Surrogate-model predictions

1. silicon, complex of one C atom in an interstitial position and an extra Mn atom between lattice sites at nearest-neighbour separation: ML-predicted HSE06 (remark: shallow levels aren't counted) thermodynamic charge transition level (+1/0) from the valence band 0.84 eV
2. rutile GeO2, S-on-O substitution adjacent to Mg at a site normally held by Ge: surrogate HSE06 (remark: shallow levels aren't counted) thermodynamic -1/-2 level above the valence band 2.05 eV
3. wurtzite GaN, O(i) carrying total charge +2: ML-predicted HSE06 rate-limiting migration barrier 2.2 eV
4. wurtzite AlN, La substituting for Al as a nearest neighbour of a single Ge atom replacing Al: surrogate HSE06 pair binding energy (Ge_Al(-1) + La_Al(0) → Ge_Al–La_Al(-1)) 0.45 eV